Estimated by a model fitted to DFT

Q: What does ML-estimated HSE06 give for the O-on-N substitution next to substitutional La on the Si site in β-Si3N4?
A: The binding energy of the complex formed via La_Si(-1) + O_N(+1) → La_Si–O_N(0) is 2.09 eV.

Task: estimate the estimated HSE06 result for a complex of O substituting for As and a Cr interstitial in zinc-blende GaAs [F-43m].
Answer: binding energy (positive if they attract) (Fermi level at the valence band's top) -0.01 eV

Task: estimate the surrogate HSE06 result for one N atom in an interstitial position directly beside a single Be atom replacing Ga in β-Ga2O3.
Answer: binding energy for Be_Ga(-1) + N_i(-1) → Be_Ga–N_i(-2) -0.16 eV

Q: What does surrogate HSE06 give for the nearest-neighbour configuration of Sb substituting for In and one Be atom in place of a host In atom in bixbyite In2O3?
A: The binding energy (positive if they attract) (Fermi level at the conduction band's bottom) is 0.94 eV.

Task: estimate the estimated HSE06 result for the N_O-Cu_i complex in rock-salt MgO.
Answer: binding energy (positive if they attract) (N_O(-1) + Cu_i(-1) → N_O–Cu_i(-2)) 0.22 eV

Task: estimate the surrogate HSE06 result for one Cd atom in place of a host Ti atom and the Sr vacancy side by side in tetragonal SrTiO3.
Answer: binding energy, neutral complex from neutral partners 0.83 eV

Task: estimate the estimated HSE06 result for Ti on the Al sublattice paired with the Be-on-Al substitution at nearest-neighbour distance in alpha-Al2O3 [R-3c].
Answer: binding energy when E_F lies at the valence band's top -0.43 eV

Task: estimate the ML-predicted HSE06 result for substitutional Ca on the Hf site and N at an interstitial site side by side in monoclinic HfO2 [P21/c].
Answer: stabilization energy of the pair in Ca_Hf(-2) + N_i(+2) → Ca_Hf–N_i(0) 1.7 eV

Task: estimate the estimated HSE06 result for Sn on the Al site beside a N_O substitution in rhombohedral LaAlO3.
Answer: binding energy of the pair in charge state +1 0.21 eV

Task: estimate the ML-predicted HSE06 result for Ca replacing a Ti atom paired with Zr replacing a Ti atom in rutile TiO2.
Answer: binding energy of the pair in charge state -2 -0.1 eV

Q: What does surrogate HSE06 give for Hf substituting for Zn paired with Cl substituting for S at nearest-neighbour distance in zinc-blende ZnS [F-43m]?
A: The defect-pair binding energy for Cl_S(+1) + Hf_Zn(+2) → Cl_S–Hf_Zn(+3) is -1.02 eV.

Q: What does estimated HSE06 give for Fe at an interstitial site paired with a vacant Si site at nearest-neighbour distance in 4H-SiC?
A: The defect-pair binding energy for v_Si(-1) + Fe_i(+1) → v_Si–Fe_i(0) is 3.58 eV.

Q: What does surrogate HSE06 give for the Li_Y substitutional defect next to the Ga_Y substitutional defect in bixbyite Y2O3?
A: The energy lowering upon pairing, Ga_Y(0) + Li_Y(-2) → Ga_Y–Li_Y(-2) is 0.32 eV.

Task: estimate the surrogate HSE06 result for scandium in place of one hafnium atom next to tantalum substituting for zirconium in Hf0.5Zr0.5O2 in hafnia's polar orthorhombic form, with Hf and Zr in alternate (001) planes.
Answer: binding energy (positive if they attract) (Sc_Hf(0) + Ta_Zr(+1) → Sc_Hf–Ta_Zr(+1)) 0.08 eV

Q: What does ML-HSE06 give for N on the Ge site next to a Se_Si substitution in zinc-blende SiGe (an ordered alloy)?
A: The charge-conserving binding energy for N_Ge(0) + Se_Si(+1) → N_Ge–Se_Si(+1) is 1.94 eV.

Task: estimate the ML-HSE06 result for interstitial F next to interstitial Fe in diamond.
Answer: energy gain upon F_i(-1) + Fe_i(+1) → F_i–Fe_i(0) 1.81 eV

Task: estimate the ML-predicted HSE06 result for the Sn-on-Zr substitution and an extra H atom between lattice sites on neighbouring sites in monoclinic ZrO2 [P21/c].
Answer: pair binding energy (Sn_Zr(0) + H_i(-1) → Sn_Zr–H_i(-1)) 0.52 eV

Task: estimate the estimated HSE06 result for Ti at a site normally held by Si and the S-on-N substitution side by side in Si2N2O [Cmc21].
Answer: stabilization energy of the pair in S_N(-1) + Ti_Si(-1) → S_N–Ti_Si(-2) 0.09 eV

Task: estimate the surrogate HSE06 result for a complex of Al substituting for Ga and La on the Zn sublattice at nearest-neighbour separation in InGaZnO4 [P2/m] (an ordered alloy).
Answer: binding energy (positive if they attract) (Al_Ga(0) + La_Zn(+1) → Al_Ga–La_Zn(+1)) 0.07 eV

Q: What does surrogate HSE06 give for an empty N lattice site in the first coordination shell of the C_i defect in wurtzite GaN [P63mc]?
A: The binding energy in the neutral charge state is 2.8 eV.

Task: estimate the estimated HSE06 result for one Zn atom in place of a host Mo atom and the Sc_Mo substitutional defect on neighbouring sites in 2H-MoS2.
Answer: binding energy of the pair in charge state -2 0.31 eV